ML estimates for known or invented materials:

We ran ML-r²SCAN+rVV10 with HSE06 band edges on the Co_Ti defect in TiS2 (space group P-3m1) (growth conditions most conducive to defect formation) (remark: further charges may be stable) and found that its E_form (E_F at midgap) is 0.91 eV.